Approximate values: calculated results with some random noise added.

The approximate DFT (r2SCAN) value of the migration barrier (in all three dimensions) for the magnesium–vacancy pair moving on the indium sublattice in bixbyite indium(III) oxide (q=-4) (remark: The guest and the vacancy have formal charges of one sign, so they may repel, and be kept together only by the definition) is 2.2 eV.
If approximate hybrid DFT (HSE06) is used for migration of the chlorine interstitial in gallium(III) nitride (q=-1), the resulting migration barrier (within the (0 0 1) plane) is about 0.80 eV.
The approximate DFT (r2SCAN) prediction for the migration barrier (in all three dimensions) of Pd migration by the interstitial mechanism in GaAs (F-43m, zinc-blende, charge 0) is about 0.24 eV.
Applied to migration of the magnesium interstitial in gallium(III) phosphide (q=+2), approximate hybrid DFT (HSE06) gives the migration barrier (in all three dimensions) as 0.9 eV.
Evaluating the migration barrier (in all three dimensions) for the indium–vacancy pair moving on the calcium sublattice in fluorite-type calcium fluoride (q=-1) with approximate hybrid DFT (HSE06) gives 2.14 eV.
The approximate DFT (r2SCAN) value of the migration barrier (in all three dimensions) for the zinc–vacancy pair moving on the titanium sublattice in titanium mononitride is 3.53 eV.
In the case of migration of the boron interstitial in magnesia (q=-1, unpaired electrons: 2), the migration barrier (in all three dimensions) from approximate DFT (r2SCAN) is about 2.86 eV.
